crystal & symmetry & system & functional & remark & result \\
\hline
SrCo$_{2}$O$_{4}$ (strontium cobalt oxide) & No. 62 & H$_{\mathrm{i}}$ defect & ML-HSE06 & further charges may be stable & transition level above valence band (+1/0) 1.67 eV \\
Ti$_{2}$NbO$_{5}$N & No. 14 & Ti$_{\mathrm{i}}$ migration, ion charge: 2, path: the easiest & ML-HSE06 on a learned potential's paths & - & migration barrier 1.84 eV \\
K$_{2}$YLuZn$_{2}$Te$_{3}$S$_{3}$ & No. 8 & (001) face, from the bulk band edges & ML-r2SCAN & - & ionization energy 2.91 eV \\
Mg0.3125Zn0.6875O/Cd0.1875Zn0.8125O on GaN(10−10) & - & - & ML-HSE06 with spin–orbit coupling & this method failed a lab check & electron barrier from the first layer into the second -0.80 eV \\
glassy Nb$_{0.71}$Hf$_{0.29}$O$_{2.35}$ & - & - & ML-r2SCAN+rVV10 & a learned potential made the glass & density 5.44 g/cm³ \\
PdTe$_{2}$O$_{5}$ & No. 15 & - & ML-HSE06 & - & predicted band gap 2.66 eV \\
CoSnNbO$_{6}$ (cobalt tin niobium oxide) & No. 4 & - & ML-HSE06 & - & predicted band gap 3.13 eV \\
Mn-Co compound Mn$_{3}$Co & No. 1 & - & ML-r2SCAN & - & plasma frequency 1.90 eV \\
Be$_{3}$Sc electrode on a-SiO$_{2}$ & - & - & ML-r2SCAN & a learned potential made the glass; this method failed a lab check & effective work function 3.35 eV \\
Ga$_{15}$RuSi$_{16}$O$_{48}$ & No. 8 & - & ML-r2SCAN & - & electronic permittivity 3.50 \\
elemental gallium & No. 225 & antimony dissolved at low concentration & ML-r2SCAN & - & heat of solution from its element 0.86 eV \\
V$_{5}$Si$_{3}$/ZnO(000-1) & - & - & ML-r2SCAN with HSE06 band edges & this method failed a lab check & electron barrier 0.04 eV \\
B2 HoRh(111) on a tetragonal FeF$_{2}$(101) substrate & - & - & ML-r2SCAN+rVV10 with HSE06 band edges & this method failed a lab check; 4f levels left out & electron barrier 1.87 eV \\
RbZn$_{2}$(HPO$_{4}$)(PO$_{4}$) & No. 2 & Pr$_{\mathrm{Zn}}$ defect & ML-HSE06 & further charges may be stable; 4f levels left out & transition level above valence band (+1/0) 5.04 eV \\
Zr7Hf6SnS28 & R-3 & - & ML-r2SCAN+rVV10 & - & bulk modulus 36.0 GPa \\
Ba$_{2}$GaOsO$_{6}$ (barium gallium osmium oxide) & No. 3 & - & ML-r2SCAN and HSE06 & - & static permittivity 21.1 \\